These calculated values have been blurred a little, so none is exact

[approximate HSE06] polar orthorhombic HfO2, Zr replacing a Hf atom paired with Zr in place of one Hf atom: binding energy for all-neutral constituents = -0.12 eV
[approximate HSE06] HfZrO4 (Pc), one Mg atom in place of a host Hf atom as a nearest neighbour of La occupying one Hf site, an ordered alloy: binding energy (positive if they attract) (La_Hf(-1) + Mg_Hf(-2) → La_Hf–Mg_Hf(-3)) = 0.26 eV
[approximate HSE06] alpha-Al2O3, H_i defect adjacent to the H interstitial: fixed-charge binding energy (q = +2) = 0.15 eV
[approximate HSE06] 4H-SiC, P on C's site next to Ti on Si's site: binding energy at E_F = the conduction band's bottom = 1.35 eV